According to ML-r²SCAN, LaMg₄Zn₈ (I4/mmm, no. 139) has a root mean square (RMS) electron velocity on the Fermi surface of 8.1 ×10⁵ m/s.
According to ML-r²SCAN, CrSiZr (Pnma, no. 62) has a root mean square (RMS) electron velocity on the Fermi surface of 2.62 ×10⁵ m/s.
According to ML-r²SCAN, Ba2Ca11Ga6Pd2Au23 (P4/nmm) has a root mean square (RMS) electron velocity on the Fermi surface of 5.59 ×10⁵ m/s.
According to ML-r²SCAN, Cu₃In₅Sn (P3m1, no. 156) has a root mean square (RMS) electron velocity on the Fermi surface of 10.5 ×10⁵ m/s.
At the ML-r²SCAN level, P₄Ru₄Ti₂Zr (Pm, no. 6) shows a root mean square (RMS) electron velocity on the Fermi surface of 1.96 ×10⁵ m/s.
At the ML-r²SCAN level, Bi₂Ni₅Sb₇Y₈Zn₂ (Pm-3m, no. 221) shows a root mean square (RMS) electron velocity on the Fermi surface of 3.78 ×10⁵ m/s.
According to ML-r²SCAN, CoGa₂Hf₆ (P1, no. 1) has a root mean square (RMS) electron velocity on the Fermi surface of 2.55 ×10⁵ m/s.
At the ML-r²SCAN level, SnY₄Zn₃ (I4/mmm, no. 139) shows a root mean square (RMS) electron velocity on the Fermi surface of 3.14 ×10⁵ m/s.
According to ML-r²SCAN, GaTiZn₂ (Fm-3m, no. 225) has a root mean square (RMS) electron velocity on the Fermi surface of 5.47 ×10⁵ m/s.
At the ML-r²SCAN level, Ag₅Co₂Pd (Pbam, no. 55) shows a root mean square (RMS) electron velocity on the Fermi surface of 6.58 ×10⁵ m/s.
At the ML-r²SCAN level, Cu₂GeKP (I4mm, no. 107) shows a root mean square (RMS) electron velocity on the Fermi surface of 7.64 ×10⁵ m/s.
According to ML-r²SCAN, Hf26N35 (C2/m) has a root mean square (RMS) electron velocity on the Fermi surface of 2.47 ×10⁵ m/s.
According to ML-r²SCAN, Si₇Y₄ (C2/m, no. 12) has a root mean square (RMS) electron velocity on the Fermi surface of 4.54 ×10⁵ m/s.
According to ML-r²SCAN, Ba₂SbSnZn₆ (C2/m, no. 12) has a root mean square (RMS) electron velocity on the Fermi surface of 5.39 ×10⁵ m/s.
At the ML-r²SCAN level, Ti9Al2Ta18B8 (P4/mbm) shows a root mean square (RMS) electron velocity on the Fermi surface of 2.23 ×10⁵ m/s.
At the ML-r²SCAN level, Ni₃SbSn (P-6m2, no. 187) shows a root mean square (RMS) electron velocity on the Fermi surface of 5.30 ×10⁵ m/s.
At the ML-r²SCAN level, Cr₆Mo₇ (C2/m, no. 12) shows a root mean square (RMS) electron velocity on the Fermi surface of 3.54 ×10⁵ m/s.
According to ML-r2SCAN+rVV10, Fe₂Pd₂S₄Se (R3m, no. 160) has a root mean square (RMS) electron velocity on the Fermi surface of 2.60 ×10⁵ m/s.
According to ML-r²SCAN, CaIrZnSn (Cmc21) has a root mean square (RMS) electron velocity on the Fermi surface of 5.82 ×10⁵ m/s.
According to ML-r²SCAN, La2Ta2Y3 (C2/m) has a root mean square (RMS) electron velocity on the Fermi surface of 2.64 ×10⁵ m/s.
According to ML-r²SCAN, Ga₆InSc₅ (Immm, no. 71) has a root mean square (RMS) electron velocity on the Fermi surface of 4.29 ×10⁵ m/s.
According to ML-r²SCAN, Al₄Te (Fdd2, no. 43) has a root mean square (RMS) electron velocity on the Fermi surface of 8.7 ×10⁵ m/s.
At the ML-r²SCAN level, NTeTiZr₂ (P4/mmm, no. 123) shows a root mean square (RMS) electron velocity on the Fermi surface of 3.95 ×10⁵ m/s.
According to ML-r²SCAN, Ba3Ir7Pt25Rh2Au9 (P63/mmc) has a root mean square (RMS) electron velocity on the Fermi surface of 2.51 ×10⁵ m/s.
According to ML-r²SCAN, Hf6Co4CuAgMo2 (P4mm) has a root mean square (RMS) electron velocity on the Fermi surface of 3.63 ×10⁵ m/s.
At the ML-r²SCAN level, NRhZr₄ (C2/c, no. 15) shows a root mean square (RMS) electron velocity on the Fermi surface of 2.29 ×10⁵ m/s.
At the ML-r²SCAN level, Al₂Ba₂Zn₃ (C2/m, no. 12) shows a root mean square (RMS) electron velocity on the Fermi surface of 4.86 ×10⁵ m/s.
According to ML-r²SCAN, Mg8Zn21Ni3Ag7Rh (P2) has a root mean square (RMS) electron velocity on the Fermi surface of 7.07 ×10⁵ m/s.
According to ML-r²SCAN, Pd₄SbSn₃Y₂ (P-4m2, no. 115) has a root mean square (RMS) electron velocity on the Fermi surface of 6.11 ×10⁵ m/s.
At the ML-r²SCAN level, Al₆MgZn (P4/mmm, no. 123) shows a root mean square (RMS) electron velocity on the Fermi surface of 13.2 ×10⁵ m/s.
At the ML-r²SCAN level, IrLa₆Sc₂Sn₂ (I4/mmm, no. 139) shows a root mean square (RMS) electron velocity on the Fermi surface of 2.52 ×10⁵ m/s.
At the ML-r²SCAN level, Al₂AuBaPt (P2₁/m, no. 11) shows a root mean square (RMS) electron velocity on the Fermi surface of 5.01 ×10⁵ m/s.